Predictions of a model fitted to DFT for real and hypothetical materials

Task: estimate the ML-r²SCAN, quasi-harmonic to first order result for tetragonal Nb4ZnGa intermetallic (P4/mcc).
Answer: direction-averaged linear expansion coefficient α_L(300 K) computed with the r2SCAN functional 7.4 10⁻⁶/K